Predictions of a model fitted to DFT for known or invented materials:

amorphous Co$_{63}$Ni$_{25}$Y$_{12}$ / ML-r2SCAN meta-GGA (remark: a learned potential made the glass; the modulus is about 15% above a fully relaxed glass's) / Young's modulus: 117 GPa
amorphous Cu$_4$Pt$_{23}$Si$_{28}$W$_{45}$ / ML-r2SCAN meta-GGA (remark: a learned potential made the glass; the modulus is about 15% above a fully relaxed glass's) / Young's modulus: 183 GPa